Surrogate-model predictions

We ran estimated r2SCAN+rVV10 on Fm-3m NbN(100) on P63/mmc Mg(10-11) and found that its separation work is 1.71 J/m2.
We ran estimated r2SCAN+rVV10 on the anti-ThCr2Si2-type Gd₂BiO₂(001)/tetragonal CoPt(001) interface and found that its separation work is 3.64 J/m2.
When the tetragonal zirconium monosulfide (001)/MoSi2-type OsAl₂(001) interface is calculated with estimated r2SCAN+rVV10 (remark: this method failed a lab check: work of separation), the separation work is 1.06 J/m2.
We ran estimated r2SCAN+rVV10 on the cubic LiZn(111)/hexagonal Nb₅N₆(0001) interface and found that its separation work is 2.67 J/m2.
When hafnium(0001) bonded to molybdenum mononitride (101̄1) (δ-MoN structure) is calculated with estimated r2SCAN+rVV10 (remark: this method has passed no lab check, and failed one on pairs that react), the ideal work of separation (W_sep) is 4.68 J/m2.
When the bcc lithium(110)/FeB-type zirconium monogermanide (010) interface is calculated with estimated r2SCAN+rVV10, the separation work is 1.75 J/m2.
When the orthorhombic SrGd₂O₄(100)/rhombohedral RbLuSe₂(0001) interface is calculated with estimated r2SCAN+rVV10, the separation work is 0.93 J/m2.
When Fm-3m Ag(110) on C2/m TaAs2(20-1) is calculated with estimated r2SCAN+rVV10, the separation work is 1.79 J/m2.
We ran estimated r2SCAN+rVV10 on palladium(001) bonded to magnesium oxide (001) (rock salt structure) (remark: this method failed a lab check: a work of adhesion's change between two substrates) and found that its ideal work of separation (W_sep) is 1.04 J/m2.
When Cmcm ScGe2(010) on Ibam Na3AgO2(001) is calculated with estimated r2SCAN+rVV10 (remark: this method failed a lab check: work of separation), the separation work is 1.6 J/m2.
When the hexagonal hafnium(101̄1)/orthorhombic vanadium monoboride (010) interface is calculated with estimated r2SCAN+rVV10, the separation work is 5.3 J/m2.
When the orthorhombic Ta₅B₆(010)/tetragonal molybdenum disilicide (001) interface is calculated with estimated r2SCAN+rVV10, the separation work is 4.09 J/m2.
When Sr(111) on CoSi2(111) (fluorite structure) is calculated with estimated r2SCAN+rVV10 (remark: this method has passed no lab check, and failed one on pairs that react), the ideal work of separation (W_sep) is 2.21 J/m2.
We ran estimated r2SCAN+rVV10 on the orthorhombic Si₂CN₄(100)/rhombohedral rhodium trifluoride (101̄4) interface and found that its separation work is 2.18 J/m2.
We ran estimated r2SCAN+rVV10 on the hexagonal vanadium diboride (101̄2)/hexagonal Zr₃Al₃C₅(0001) interface and found that its separation work is 3.19 J/m2.
When the tetragonal NbPd₃(101)/hexagonal lanthanum fluoride selenide (0001) interface is calculated with estimated r2SCAN+rVV10 (remark: this method failed a lab check: work of separation), the separation work is 1.23 J/m2.
When lead(111) bonded to C-terminated Ti₃AlC(111) (antiperovskite structure) is calculated with estimated r2SCAN+rVV10 (remark: this method has passed no lab check, and failed one on pairs that react), the ideal work of separation (W_sep) is 1.79 J/m2.
We ran estimated r2SCAN+rVV10 on the cubic tantalum carbide (100)/rhombohedral praseodymium aluminate (101̄4) interface (remark: this method failed a lab check: work of separation) and found that its separation work is 1.1 J/m2.
We ran estimated r2SCAN+rVV10 on the tantalum nitride (101̄0) [P6̄m2]/orthorhombic barium magnesium fluoride (010) interface (remark: this method failed a lab check: work of separation) and found that its separation work is 0.48 J/m2.
We ran estimated r2SCAN+rVV10 on the hexagonal niobium nitride (101̄0)/orthorhombic rubidium trisulfide (010) interface (remark: this method failed a lab check: work of separation) and found that its separation work is 0.57 J/m2.
We ran estimated r2SCAN+rVV10 on the orthorhombic tin sesquisulfide (001)/trigonal calcium iodide (0001) interface and found that its separation work is 0.17 J/m2.
We ran estimated r2SCAN+rVV10 on Fm-3m Pt(100) on I41md TaP(001) and found that its separation work is 6.06 J/m2.
When the tetragonal tantalum dioxide (110)/cubic xenon(111) interface is calculated with estimated r2SCAN+rVV10 (remark: this method failed a lab check: work of separation), the separation work is 0.29 J/m2.
We ran estimated r2SCAN+rVV10 on the tetragonal Zr₂Ni(211)/cubic sodium chloride (100) interface (remark: this method failed a lab check: work of separation) and found that its separation work is 0.57 J/m2.
When the cubic germanium(100)/rhombohedral KHoS₂(0001) interface is calculated with estimated r2SCAN+rVV10, the separation work is 0.31 J/m2.
We ran estimated r2SCAN+rVV10 on the CaFe2O4-type strontium yttrium oxide (001)/cubic rubidium bromide (110) interface and found that its separation work is 0.45 J/m2.
We ran estimated r2SCAN+rVV10 on the tetragonal titanium aluminide (101)/orthorhombic copper germanium telluride (121) interface and found that its separation work is 1.99 J/m2.
When the cubic nickel monoaluminide (111)/tetragonal hafnium oxide (101) interface is calculated with estimated r2SCAN+rVV10 (remark: this method failed a lab check: work of separation), the separation work is 1.53 J/m2.
When cobalt(0001) bonded to yttrium orthoaluminate (100) (orthorhombic perovskite structure) is calculated with estimated r2SCAN+rVV10 (remark: this method failed a lab check: a work of adhesion's change between two substrates), the ideal work of separation (W_sep) is 1.38 J/m2.
When the cubic copper niobium selenide (110)/cubic lead titanate (100) interface is calculated with estimated r2SCAN+rVV10, the separation work is 0.62 J/m2.
We ran estimated r2SCAN+rVV10 on the cubic LuMg(111)/rhombohedral MgB₉N(0001) interface (remark: this method failed a lab check: work of separation) and found that its separation work is 3.2 J/m2.
We ran estimated r2SCAN+rVV10 on I4/mmm HfH2(101) on P21212 Pd7Se4(010) and found that its separation work is 2.48 J/m2.